Approximate values: calculated results with some random noise added.

The approximate HSE number for the dopant segregation energy (interface minus Si bulk) of the Cu interstitial at the interface between Si0.5Ge0.5 and the Si(001) substrate (1.69·10¹⁴ at./cm²) (remark: another sort of site lies lower; the alloy is an ordered stand-in) is 0.00 eV.
For C substituting for Ge or Si at the Si0.5Ge0.5/Si(110) heterointerface (0.6·10¹⁴ at./cm²) (remark: the alloy is an ordered stand-in), the approximate r²SCAN dopant segregation energy (interface minus Si bulk) is about 0.0 eV.
When Sb incorporated on the As sublattice at the AlAs-on-GaAs(001) interface (0.78·10¹⁴ at./cm²) is treated with approximate r²SCAN, the segregation energy E_seg from the GaAs interior is -0.01 eV.
Evaluating the segregation energy E_seg from the In0.5Ga0.5As interior for Zn substituting for Al, Ga or In at the In0.5Al0.5As/In0.5Ga0.5As(001) interface (1.44·10¹⁴ at./cm²) with approximate HSE gives 0.01 eV.
Turning to Si substituting for Al, Ga or In at the In0.5Al0.5As/In0.5Ga0.5As(001) interface (1.44·10¹⁴ at./cm²), the approximate HSE segregation energy E_seg from the In0.5Al0.5As interior amounts to about -0.2 eV.
Density functional theory with approximate r²SCAN puts the segregation energy E_seg from the In0.25Ga0.75As interior for O incorporated on the As sublattice at the In0.25Ga0.75As-on-GaAs(001) interface (1.56·10¹⁴ at./cm²) at about 0.1 eV.
[approximate HSE] The segregation energy E_seg from the Si0.25Ge0.75 interior for substitutional Mg on Ge or Si sites at the Ge/Si0.25Ge0.75(001) interface (1.59·10¹⁴ at./cm²) (remark: the alloy is an ordered stand-in) is about -0.2 eV.
Approximate r²SCAN puts the dopant segregation energy (interface minus Si bulk) for N substituting for Ge or Si at the Si0.5Ge0.5/Si(110) heterointerface (1.19·10¹⁴ at./cm²) (remark: another sort of site lies lower; the alloy is an ordered stand-in) at about -0.10 eV.
Based on approximate HSE, the segregation energy E_seg from the Al0.25Ga0.75As interior for the Al0.25Ga0.75As/GaAs(001) heterojunction with an interfacial Cu interstitial (1.56·10¹⁴ at./cm²) is estimated at about -0.01 eV.
Using approximate r²SCAN, we find that the segregation energy E_seg from the InP interior for Te in place of As or P at the interface of In0.5Al0.5As on InP(001) (1.43×10¹⁴ per cm²) is -0.10 eV.
Density functional theory with approximate HSE puts the dopant segregation energy (interface minus Ge bulk) for the Ge/Si(001) heterostructure with an interfacial Ge or Si atom replaced by P (1.69·10¹⁴ at./cm²) at -0.2 eV.
[approximate r²SCAN] The dopant segregation energy (interface minus Si bulk) for F as an interstitial at the interface of Si0.75Ge0.25 on Si(001) (1.69×10¹⁴ per cm²) (remark: the alloy is an ordered stand-in) is about -0.09 eV.
The predicted segregation energy E_seg from the GaN interior for Te incorporated on the N sublattice at the Al0.25Ga0.75N-on-GaN(0001) interface (2.85·10¹⁴ at./cm²), using approximate r²SCAN, is about -0.05 eV.
In this work, the segregation energy E_seg from the Si0.5Ge0.5 interior for the Cl interstitial at the interface between Si0.5Ge0.5 and the Ge(001) substrate (1.55·10¹⁴ at./cm²) (remark: the alloy is an ordered stand-in) at the approximate r²SCAN level is about 0.02 eV.
Entry for substitutional Pb on the Si site at the GaP/Si(001) interface (1.69·10¹⁴ at./cm²): approximate r²SCAN dopant segregation energy (interface minus Si bulk) = about -0.1 eV.
